{"formula": "cubic lanthanum hexaboride (111) contact to tetragonal CdZnTe2 (100) [zincblende (110)]", "xc": "ML-r2SCAN+rVV10 with HSE06 band edges", "remark": "this method failed a lab check", "n-SBH [eV]": 0.67}
{"formula": "cubic PaOsSb", "sg": "#216", "xc": "ML-r2SCAN", "E_f [eV atom⁻¹]": -0.44}
{"formula": "tetragonal CdMgF4", "sg": "#141", "case": "at T = 300 K", "xc": "ML-r2SCAN", "lattice thermal conductivity without isotope scattering [W/mK]": 4.2}
{"formula": "rhombohedral SrNi4P2", "sg": "#166", "xc": "ML-r2SCAN", "Drude plasma energy ħΩ_p [eV]": 4.21}